Estimates, from a fitted model

Columns: ML-estimated elastic constant C11 [GPa]; ML-estimated bulk modulus [gigapascals]; ML-estimated melting point [kelvin]; ML-estimated formation enthalpy [eV/atom]
Sr2As | 65 39.0 1629 -1.0
Ir6MgS10 | 230 155 1711 -0.57
Hf0.7V0.3 | 140 100 1730 -0.04
Ba2O | 34 15.9 1210 -1.9
CoTlF3 | 130 77 1097 -2.1
B2S | 340 128 1909 -0.43
H3NiRb | 55 28.1 740 -0.19
NbCF9 | 18 9.3 273 -2.6
Ca(BrO3)2 | 61 30.0 726 -0.78
MgS2 | 120 68 1290 -1.2
CGa2Ni2Yb | 220 138 1436 -0.47
YbMn1.8Fe0.2Ge2 | 150 83 1424 -0.48
Sn23Zn23Ni54 | 180 136 1314 -0.29
AlInAs2 (space group F-43m) | 100 69 1367 -0.44
Sr0.95Zn0.05H2 | 74 38.3 1157 -0.58
Cu2.9492Al0.9088Be0.1278Gd0.0142 | 160 129 1235 -0.16